Estimates, from a fitted model

The ML-estimated band gap of SnSe₀.₉₆S₀.₀₄ is 0.70 eV (room temperature).

the indium gallium nitride In₀.₈₃Ga₀.₁₇N features an ML-estimated bandgap of 1.58 electron volts.

The room-temperature ML-estimated fundamental gap in the cobalt nickel rhenium oxide Co₀.₈₅Ni₀.₁₅Re₂O₈ is 2.68 electron volts.

Importantly, the ML-estimated fundamental gap of the dysprosium molybdenum sulfide Dy₂MoS₆ (C2/c) is 0.60 electron volts.

The ML-estimated energy gap of CdSe₀.₉₅O₀.₀₅, for what it's worth, is 1.70 eV.

We study Ho₂Te₀.₀₃Se₂.₉₇, whose ML-estimated fundamental gap is 2.43 eV.

entry: ZnSc₂S₃.₆₂Se₀.₃₈ | ML-estimated band gap | 1.57 eV

One useful number: the calcium manganese tin oxide Ca₂MnSnO₆ has an ML-estimated bandgap of 1.99 electron-volts.

At ambient conditions the ML-estimated band gap energy of CoSe₅ClO₇ is 3.3 electronvolts.

For the model, Ag2SiIn2S0.6Se5.4 gets an ML-estimated fundamental gap of 1.69 electronvolts.

ZnHg2.7Cd0.3Se2Cl4 exhibits an ML-estimated band gap of 2.20 eV.

Reminder to self: ML-estimated fundamental band gap of CoW₀.₂Te₀.₈O₄ = 2.52 eV.

Inset: TeH₆AuC₂Cl₃; ML-estimated band gap energy = 2.74 eV.

the copper gallium tin sulfide CuGa₀.₉₂Sn₀.₀₈S₂ [I4̄2d] -> ML-estimated E_g: 2.08 electron-volts

Caption: BeSe0.98Te0.02 unit cell. ML-estimated bandgap: 3.93 eV.

Ag₃SeI has an ML-estimated band-gap energy that is 0.76 electron volts.